Estimated by a model fitted to DFT

sinoite (Si2N2O), Fe_Si-In_Si pair by ML-predicted HSE06 → stabilization energy of the pair in Fe_Si(0) + In_Si(+1) → Fe_Si–In_Si(+1) 0.61 eV
α-Al2O3, 1NN complex of Lu occupying one Al site with the Cl-on-O substitution by ML-predicted HSE06 (remark: shallow levels aren't counted) → position of the +2/+1 level above the VBM 0.28 eV
rock-salt MgO, Cl(O) diffusing via V(O) in the +3 charge state by ML-r2SCAN → diffusion barrier 2.19 eV
HfZrO4 [Pc], Be_Hf-Y_Hf complex, an ordered alloy by surrogate HSE06 → binding energy when E_F lies at the host's own trapped hole's level 1.2 eV
diamond, Sb at a site normally held by C with substitutional As on the C site as its nearest neighbour by estimated HSE06 (remark: shallow levels aren't counted) → +2/+1 thermodynamic level (from VBM) 3.24 eV
ZnSe, Cu_Zn with a neighbouring V_Zn in the -3 charge state, zinc-blende by estimated r2SCAN → migration barrier 1.35 eV
wurtzite ZnO, C on O's site next to interstitial Zn by ML-predicted HSE06 → neutral complex dissociation energy 2.67 eV
InGaZnO4 [P2/m], Ta in place of one In atom next to a Ta_Zn substitution, an ordered alloy by ML-estimated HSE06 (remark: shallow levels aren't counted) → energy of the +4/+3 transition below the conduction band bottom 0.82 eV
zinc-blende ZnS, complex of a fluorine interstitial and a Na_i interstitial by estimated HSE06 → E_B (neutral) 3.52 eV
A-La2O3, C on the O sublattice and Sn on the La sublattice side by side by estimated HSE06 → binding energy (positive if they attract) (C_O(+6) + Sn_La(+1) → C_O–Sn_La(+7)) 0.05 eV
baddeleyite-type HfO2, Be_Hf-Zr_Hf complex by ML-HSE06 → fixed-charge binding energy (q = +1) 0.14 eV
hafnon, HfSiO4, Mg_Si substitutional defect paired with the Ba-on-Si substitution at nearest-neighbour distance by estimated HSE06 (remark: shallow levels aren't counted) → position of the +2/+1 level above the VBM 0.69 eV